Machine-learning estimates, not calculations

Compound, Method, Remark, Work of separation [J/m^2]
I-4 Ni3P(101) with a P-31c Ti6O(0001) overlayer, ML-estimated r2SCAN+rVV10, -, 4.8
R-3m RbHoS2(11-20) with a Cmcm ZrTe5(010) overlayer, ML-estimated r2SCAN+rVV10, this method failed a lab check: work of separation, 0.3
Fm-3m Ag(100) with a Fm-3m TaC(100) overlayer, ML-estimated r2SCAN+rVV10, -, 1.7
I-42d CuPN2(110) on P21/c Ba2TiO4(001), ML-estimated r2SCAN+rVV10, -, 1.4
P-6m2 NbN(10-10) on Pm-3m Pd3Sn(111), ML-estimated r2SCAN+rVV10, -, 1.6
P6/mmm YB2(10-10) with an I4/mcm CoSn2(101) overlayer, ML-estimated r2SCAN+rVV10, -, 2.8
P4/mbm Mo3B2(201) on Pm-3m SrMg(100), ML-estimated r2SCAN+rVV10, -, 2.4
Pnma SrCO3(001) with a R-3m NaLuS2(0001) overlayer, ML-estimated r2SCAN+rVV10, -, 1
Im-3m Cr(100) on P21/c Co2Al9(001), ML-estimated r2SCAN+rVV10, -, 3.2
F-43m Li2AgSb(100) with a Fm-3m ZrN(100) overlayer, ML-estimated r2SCAN+rVV10, this method failed a lab check: work of separation, 1.5
Pt(111) bonded to CaO(110), ML-estimated r2SCAN+rVV10, this method failed a lab check: a work of adhesion's change between two substrates, 1.9
R-3m CuRhO2(10-14) with a P6322 Ni3N(0001) overlayer, ML-estimated r2SCAN+rVV10, this method failed a lab check: work of separation, 2.8